Estimates from a network trained on simulations for materials that may not exist (not calculations):

We ran ML-r²SCAN shifted to the HSE06 gap on monoclinic ZrAuF6 in P2_1/c, #14 and found that its efficiency of an ideal solar cell 0.5 μm thick by direct absorption is 2.2 %.
When colquiriite-type LiCaCrF6 is calculated with ML-r²SCAN+U, the magnetisation is 0.323 T.